README: all listed values are machine-learned estimates of what the stated method would give and should not be cited as calculations or measurements. Some random noise has been added.

For the binding energy (drop in energy from two distant neutral defects to one neutral pair) of rhombohedral LaAlO3 with one Au atom in place of a host Al atom sitting right next to Cl at a site normally held by O, surrogate HSE06 yields about 5.04 eV.
The surrogate r2SCAN result for the segregation energy (minimum dopant energy over interface sites minus its energy within the semiconductor) of Sn on a host lattice site where TaGe2 meets Ge(110) (remark: an idealized interface) is -0.28 eV.
The predicted work of separation for Mo(110) on ζ-Fe2N-type W2C(111) with H impurities at 6.1e14 cm⁻² trapped beneath the film (remark: this method has passed no lab check, and failed one on pairs that react), using surrogate r2SCAN+rVV10, is about 3.67 J/m2.
For SiGe, ordered as zinc blende (the real alloy is random) with a single C interstitial sitting right next to the Zn-on-Ge substitution, we find the surrogate HSE06 neutral-state binding energy to be 1.76 eV.
The surrogate r2SCAN value of the segregation energy for a substitutional In atom at the Pt/Ge(001) interface (remark: an idealized interface) is -0.9 eV.
Our surrogate HSE06 estimate of the neutral complex binding energy for a pair of adjacent defects in SiGe, ordered as zinc blende (the real alloy is random) comprising the Au interstitial and Ru at a site normally held by Si is about 2.2 eV.
For the Sb_Ge substitutional defect and an extra Ni atom between lattice sites in adjacent positions in the Ge lattice, surrogate HSE06 gives the complex binding energy (sum of the two neutral formation energies minus that of the neutral pair) as about 0.2 eV.
Using surrogate HSE06, we find that the interstitial binding energy (relative to the existing neutral cluster and a distant neutral interstitial, positive if bound) for a single Na interstitial attached to a single In4V defect in Ge (Fd-3m) is about 1.01 eV.
The surrogate HSE06 number for the pair binding energy (energy of the isolated neutral defects minus that of the neutral pair) of a defect pair in zinc-blende CdTe with a single Ni interstitial next to the Zn-on-Cd substitution is 0.2 eV.
If surrogate r2SCAN is used for Pb(111) on Zr-ended Zr2SnC(0001) (211 MAX structure) with an amount of Zr equivalent to 1.14 ML trapped beneath the film (remark: not checked against measurements), the resulting relaxed work of separation is 2.1 J/m².
Q: What is the surrogate HSE06 capture energy (drop in energy on adding one neutral interstitial to the neutral cluster) for the vacancy-dopant cluster BeV in Ge (Fd-3m) after capturing a single N interstitial? A: 4.3 eV.
For reference, the surrogate HSE06 pair binding energy (energy of the isolated neutral defects minus that of the neutral pair) for O at an interstitial site trapped at a vacancy left by a missing Ga atom in In0.5Ga0.5As, with In and Ga in alternate (001) planes (the real alloy is mostly random) is about 1.35 eV.
The entry for Sn on the Si sublattice sitting between the Tm (hcp) film and the SiGe(001) surface (remark: an idealized interface) records the surrogate r2SCAN solute segregation energy (energy with the dopant at its preferred interface site less that with it in the semiconductor) as -0.46 eV.
The neutral-pair binding energy that surrogate HSE06 assigns to interstitial Sc in the first coordination shell of the Ru-on-Ge substitution in SiGe, ordered as zinc blende (the real alloy is random) is 1.9 eV.
The surrogate HSE06 data give the pair binding strength (energy by which the neutral pair lies below its separate neutral constituents) for bulk 2H-WSe2 containing B on the W sublattice and Hf substituting for W as nearest neighbours as 0.3 eV.
Method: surrogate r2SCAN; property: interface segregation energy (lowest-energy interface site minus semiconductor bulk site); structure: Be on the Si sublattice at the buried interface of ScGa2-covered SiGe(001) (remark: an idealized interface); value: -1.0 eV.
The entry for a vacancy whose nearest neighbours include three P in germanium after capturing the Ru_i defect records the surrogate HSE06 capture energy (drop in energy on adding one neutral interstitial to the neutral cluster) as about 3.9 eV.
Surrogate HSE06 puts the complex binding energy (sum of the two neutral formation energies minus that of the neutral pair) for an interstitial N atom next to the C-on-Sr substitution in tetragonal SrTiO3 at about 5.37 eV.
